Estimated by a model fitted to DFT

orthorhombic titanium monosilicide (110)/cubic PdCu3(100) interface | surrogate r²SCAN+rVV10 | work of separation W_sep: 3.1 J m⁻²
P63/mmc Ti2AlN(0001) on Pm-3m LaZn(111) | surrogate r²SCAN+rVV10 | work of separation W_sep: 3 J m⁻²
Pm-3m LaMg(100) on I41/amd YSi2(001) | surrogate r²SCAN+rVV10 | work of separation W_sep: 2.7 J m⁻²
L12 VIr3(100)/orthorhombic SRO(010) interface | surrogate r²SCAN+rVV10 | work of separation W_sep: 5.3 J m⁻²
palladium(111)/scandium nitride (001) | surrogate r²SCAN+rVV10 (remark: this method failed its lab check) | work of separation W_sep: 2.2 J m⁻²
P-3m1 ThCu2P2(0001) on P63/mmc Li3As(0001) | surrogate r²SCAN+rVV10 | work of separation W_sep: 1 J m⁻²
tetragonal CoPt(100)/cubic LuRh2(111) interface | surrogate r²SCAN+rVV10 | work of separation W_sep: 4 J m⁻²
fcc aluminum(110)/orthorhombic iron diselenide (101) interface | surrogate r²SCAN+rVV10 (remark: this method failed a lab check: work of separation) | work of separation W_sep: 1.3 J m⁻²